Learned estimates of DFT results for possibly hypothetical materials (not first-principles results).

Crystal	Symmetry	Method	Lowest-energy plasmon [eV]
tetragonal Al4Pd3IrLa2	P-4m2, tetragonal	ML-r²SCAN	13.1
MnCo2ZnC	P4/mmm	ML-r²SCAN	15.7
tetragonal In6PtY	P4/mnc, tetragonal	ML-r²SCAN	12.0
V2CrRh	P4/mmm	ML-r²SCAN	10.9
LaNi4AsBi2	I4mm	ML-r²SCAN	14.2
cubic SnRhPdHf	F-43m, cubic	ML-r²SCAN	14.3
orthorhombic Sn7Co5FeV2	Cmc21, orthorhombic	ML-r²SCAN	16.6
trigonal IrB (iridium monoboride)	P-3m1, trigonal	ML-r²SCAN	21.7
YNiPd6	P4/mmm	ML-r²SCAN	8.9
hexagonal Al12Ni7La2	P-6, hexagonal	ML-r²SCAN	15.5
BaZrSb2	R3m	ML-r²SCAN+rVV10	12.7
hexagonal Ga6DyY2	P6/mmm, hexagonal	ML-r²SCAN	14.1
hexagonal Al3Cd2La	P6/mmm, hexagonal	ML-r²SCAN	12.5
tetragonal Ga4Pd5Y	P4/mmm, tetragonal	ML-r²SCAN	14.0
trigonal PtAg2Cs3Br9	P-3m1, trigonal	ML-r²SCAN+rVV10	3.7
orthorhombic Ir16Cu7FeTb16	Pna21, orthorhombic	ML-r²SCAN	14.0
rhombohedral Pd3Ta	R-3m, rhombohedral	ML-r²SCAN	9.9
tetragonal ZnPdMg2Ca	P4/mmm, tetragonal	ML-r²SCAN	10.5
trigonal Ir2Bi2W	P-3m1, trigonal	ML-r²SCAN	16.1
cubic In5NiGe4	P-43m, cubic	ML-r²SCAN	13.2
monoclinic CoGa3Cr4NbTi6	P2, monoclinic	ML-r²SCAN	17.7
monoclinic In5AgSc6	P2/m, monoclinic	ML-r²SCAN	12.6
triclinic GaPt	P-1, triclinic	ML-r²SCAN	16.8
hexagonal SnTi2Sr	P63/mmc, hexagonal	ML-r²SCAN	12.7
tetragonal Pd2Al7Ti7Y4	I4/mmm, tetragonal	ML-r²SCAN	14.5
Ba7CuAg2Te	Pmn21	ML-r²SCAN	7.4
orthorhombic Al3AuRu2	Cmmm, orthorhombic	ML-r²SCAN	20.7
orthorhombic Ga2Ce	Imma, orthorhombic	ML-r²SCAN	13.6
La6Zr3Al3Co3Au	Cmm2	ML-r²SCAN	12.7
rhombohedral Rh9Sn12Ni3Mg2Sr4	R3, rhombohedral	ML-r²SCAN	13.5
Zr4P	I4/m	ML-r²SCAN	17.6
monoclinic Pd2Pt3Mg	P2/m, monoclinic	ML-r²SCAN	23.0